We used a machine-learned model to estimate what the named method would give for every value below; these are not calculations or measurements. Some random noise has been added.

Question: For Pt(001) on RuO2(110) (rutile structure) with a sheet density of 2.0e14 Cl atoms per cm² trapped beneath the film (remark: this method has passed no lab check, and failed one on pairs that react), what is the relaxed work of separation (cost per unit area of detaching the film, with the impurity on the more favourable face) in ML-r2SCAN+rVV10? Answer: about 1.25 J/m².
If ML-r2SCAN is used for Ni(001)/LiGaO2(010) (β-NaFeO2 structure) with 0.44 ML of H between film and substrate (remark: not checked against measurements), the resulting interfacial work of separation (both surfaces relaxed, impurity retained by the one that binds it more strongly) is 1.3 J/m².
Next is an interface holding B at a dose of 4.5e14 cm^-2 between Ru(0001) and YVO4(100) (zircon structure) (remark: not checked against measurements), where ML-r2SCAN puts the relaxed separation work at 0.8 J/m2.
Our ML-r2SCAN estimate of the interfacial work of separation (both surfaces relaxed, impurity retained by the one that binds it more strongly) for an overlayer of Sn(100) on C49-type TiSi2(010) with B at a coverage of 1/2 ML at the buried interface (remark: not checked against measurements) is 1.1 J/m².
